Estimated by a model fitted to DFT

1. alpha-Al2O3 (space group R-3c), single Mo atom replacing Al as a nearest neighbour of substitutional Hf on the Al site: ML-HSE06 binding energy of the complex formed via Hf_Al(-1) + Mo_Al(-2) → Hf_Al–Mo_Al(-3) 1.53 eV
2. HfZrO4 (space group Pc), As_Hf substitution next to I on the O site, an ordered alloy: surrogate HSE06 binding energy when E_F lies at the host's own trapped hole's level 0.33 eV